{"formula": "monoclinic PdS2 (palladium disulfide)", "sg": "P21/c, No. 14", "xc": "ML-r²SCAN + spin-orbit coupling", "k-linear spin-splitting coefficient of the valence band [eV Å]": 0.0000}